Machine-learning estimates, not calculations

Calculations on Ca on Si's site next to Mg on Si's site in α-quartz SiO2 with surrogate HSE06 yield a binding energy associated with Ca_Si(0) + Mg_Si(0) → Ca_Si–Mg_Si(0) of 3.9 eV. Calculations on the La_Hf-F_i complex in m-HfO2 with surrogate HSE06 yield a binding energy of the complex formed via La_Hf(0) + F_i(+1) → La_Hf–F_i(+1) of 1.68 eV. With ML-estimated HSE06, we obtain for the Fe_Hf-La_Zr complex in Hf0.5Zr0.5O2 in hafnia's polar orthorhombic form, with Hf and Zr in alternate (001) planes a binding energy (positive if they attract) (Fe_Hf(+1) + La_Zr(+1) → Fe_Hf–La_Zr(+2)) of 0.5 eV. With ML-estimated HSE06, we obtain for chlorine on the carbon site paired with tin substituting for silicon in 4H-SiC (space group P63mc) a fixed-charge binding energy for Cl_C(0) + Sn_Si(0) → Cl_C–Sn_Si(0) of 0.36 eV. Calculations on W on the Al sublattice as a nearest neighbour of Mg on the Al sublattice in alpha-Al2O3 (space group R-3c) with ML-estimated HSE06 yield a binding energy (positive if they attract) (Fermi level at the valence band's top) of 0.39 eV. Calculations on an Y atom occupying a Zr site paired with interstitial Fe in monoclinic ZrO2 with estimated HSE06 yield a E_B (neutral) of 3.63 eV. Calculations on the nearest-neighbour pair of Li at an interstitial site and the H interstitial in β-Ga2O3 with surrogate HSE06 yield a binding energy for all-neutral constituents of 0.03 eV. With estimated HSE06, we obtain for the nearest-neighbour configuration of the Ti_Ga substitutional defect and Fe on the Ga sublattice in wurtzite GaN a binding energy for Fe_Ga(-1) + Ti_Ga(+1) → Fe_Ga–Ti_Ga(0) of 0.71 eV.